According to ML-r²SCAN, Y2Sc12Ga4Sn2N7 (Amm2, no. 38) has a shear modulus G of 79 GPa.

At the ML-r²SCAN with hybrid band edges level, B0.9Ge0.1O1.45 on GaN (remark: a learned potential made the glass; this method failed a lab check) shows an electron injection barrier of 4.13 eV.

At the ML-r²SCAN+U level, the (100) surface of OsNbO4 (Pca21, no. 29) shows an E_surf of 1.41 J m-2.

At the ML-r²SCAN level, the ZrO2–largely disordered CaPt interface (remark: a learned potential made the glass) shows a work of adhesion W_ad for rigid separation of 3.61 J m-2.

At the ML-HSE06 level, the (100) surface of InMnGaO5 (Pbam, no. 55) (from the bulk band edges) shows an ionization energy of 7.69 eV.

At the ML-r²SCAN level, the (100) surface of Zr4V4Ni3Ru (Amm2, no. 38) shows an E_vac − E_F of 3.70 eV.

According to ML-r²SCAN with hybrid band edges, amorphous Al0.5In0.5O1.09N0.27 on GaN (remark: a learned potential made the glass; this method failed a lab check) has an electron injection barrier of -0.57 eV.

According to ML-PBEsol, ErAg2In (Fm-3m, no. 225) has a shear modulus G of 30.1 GPa.

At the ML-r²SCAN level, PdO (F-43m) shows a formation energy from the elements of -0.36 eV atom⁻¹.

At the ML-r²SCAN level, the (10-10) surface of GdAuSn (P63mc, no. 186) shows an E_surf of 1.32 J m-2.

At the ML-r²SCAN level, the (321) surface of Mo3Sb (Pm-3n, no. 223) shows an E_vac − E_F of 4.17 eV.

At the ML-r²SCAN+rVV10 level, Zn(0001)/C54-type TiSi2(010) (remark: this method failed a lab check) shows an interfacial cleavage energy of 1.84 J m-2.

At the ML-r²SCAN level, Zn5Te4Se (I-4, no. 82) (temperature: 300) shows a mean κ_lat at 300 K with no phonon–isotope scattering (r2SCAN phonon BTE) of 12.5 W/mK.

According to ML-r²SCAN+rVV10 with HSE06 band edges, Ta(110)/KTaO3(110) has an n-type Schottky barrier of -0.37 eV.

At the ML-r²SCAN+rVV10 level, Ca(111)/GaN(11−20) (remark: this method failed a lab check) shows an interfacial cleavage energy of 1.93 J m-2.

According to ML-HSE06, Si on N's site in BaZrN2 (P4/nmm) (remark: further charges may be stable) has a (0/+) donor level above the valence band of 1.12 eV.

At the ML-r²SCAN level, RaLaMnN4 (P21/m, no. 11) shows a CBM effective mass of 1.80 mₑ.

According to ML-HSE06+SOC, the In0.5Ga0.5As/GaAs0.8125Sb0.1875 heterojunction, pseudomorphic on GaAs(110) (remark: this method failed a lab check) has a valence band offset ΔE_v (positive if lower in GaAs0.8125Sb0.1875) of -0.09 eV.

According to ML-PBEsol, TaV3C2As2 (P3m1, no. 156) has a bulk resistivity at room temperature of 29.1 micro-ohm cm.

According to ML-r²SCAN, the (001) surface of Pd2Al (Pnma, no. 62) has an E_vac − E_F of 4.54 eV.

According to ML-r²SCAN+rVV10, BL Cr3Se4 (remark: this method failed a lab check) has a reversible work of separation per unit interface area of 0.368 J m-2.

According to ML-r²SCAN with HSE06 band edges, AuZn on Si(111), with segregated Pt (remark: this method failed a lab check) has an n-type Schottky barrier of 0.71 eV.

According to ML-r²SCAN, KAg(SeO4)2 (C2/m, no. 12) has a CBM effective mass of 4.7 mₑ.

At the ML-HSE06 level, BiAsTe2S (R3m, no. 160) shows an ion-clamped dielectric constant of 22.3.

According to ML-HSEsol, Rb2As8S15 (P-1) has a low-frequency dielectric constant of 12.5.

According to ML-r²SCAN+U+rVV10, Cs3Y2Br9 (P63/mmc, no. 194) (remark: without LO-TO splitting) has a highest Γ-point phonon frequency of 236 cm⁻¹.

According to ML-r²SCAN+rVV10, A-type Nd2O3(0001) covered by orthorhombic Zr3AlN(001) (remark: this method failed a lab check) has a work of separation (WoS) of 1.75 J m-2.

At the ML-r²SCAN with hybrid band edges level, Ge0.7Be0.3O1.7 on monolayer MoS2 (remark: a learned potential made the glass; this method failed a lab check) shows an electron injection barrier of 1.07 eV.

According to ML-r²SCAN, TaNb9B (P4/mmm, no. 123) has an estimated band gap E_g of 0.00 eV.

According to ML-r²SCAN+rVV10 with HSE06 band edges, a trigonal Co2AlSi2(11-20) contact on Ga2SbP(100) [P-4m2] [zincblende (110)], lattice match 2 (remark: this method failed a lab check) has an n-type Schottky barrier of 0.49 eV.

According to ML-r²SCAN+rVV10, a neutral V_{S} center in TcSiS (P21/c, no. 14) (S-rich) has a defect formation energy of 3.84 eV.

According to an ML model of a dielectric-dependent hybrid+SOC, BaTiO3/Na0.5Ag0.5NbO3 on GdScO3(001) (remark: this method failed a lab check) has a valence band offset ΔE_v (positive if lower in Na0.5Ag0.5NbO3) of -0.32 eV.